Surrogate-model predictions

La2Si2O7(001) grown on Ge(111) by estimated r²SCAN+rVV10 -> work of separation per unit area 1.1 J/m²
MnO(100) grown on ZnIn2Te4(100) by estimated r²SCAN+rVV10 -> work of separation per unit area 0.4 J/m²
ZrW2(110) grown on La3TaO7(001) by estimated r²SCAN+rVV10 (remark: this method failed a lab check: work of separation) -> work of separation per unit area 2.3 J/m²
PbF2(110) with an AgMg(110) overlayer by estimated r²SCAN+rVV10 (remark: this method failed a lab check: a work of adhesion's change between two substrates) -> interface separation energy 0.8 J/m²
Ir2P(100) grown on ZnAl2Se4(100) by estimated r²SCAN+rVV10 (remark: this method failed a lab check: work of separation) -> work of separation per unit area 1.7 J/m²
P-3m1 PtSe2(0001) on Pn-3m SiC2N4(111) by estimated r²SCAN+rVV10 (remark: this method failed a lab check: work of separation) -> work of separation per unit area 0.3 J/m²
Sr3As4(110) grown on ThOTe(001) by estimated r²SCAN+rVV10 -> work of separation per unit area 0.5 J/m²
Y3Ge5(011) grown on ZrIr3(100) by estimated r²SCAN+rVV10 -> work of separation per unit area 4.6 J/m²
W(110) on B-ended ZrB2(0001) (aluminium diboride structure) by estimated r²SCAN+rVV10 (remark: this method has passed no lab check, and failed one on pairs that react) -> interface separation energy 6.1 J/m²
Si-terminated Mo5Si3(110) with a Sc(0001) overlayer by estimated r²SCAN+rVV10 (remark: this method has passed no lab check, and failed one on pairs that react) -> interface separation energy 3.6 J/m²
Fm-3m Fe3Al(110) on I4/m Ba2CaWO6(110) by estimated r²SCAN+rVV10 (remark: this method failed a lab check: work of separation) -> work of separation per unit area 1.6 J/m²
Al(111) grown on InTe(111) by estimated r²SCAN+rVV10 -> work of separation per unit area 0.9 J/m²